Learned estimates of DFT results for possibly hypothetical materials (not first-principles results).

[ML-r2SCAN shifted to the HSE06 gap] AsBa2Br5O [#107]: refractive index at 589 nm (across c) = 2.16
[ML-DFT (r2SCAN)] CuIr3Sr2 [#65]: resistivity times mean free path along worst axis = 86 ×10⁻¹⁶ Ω m²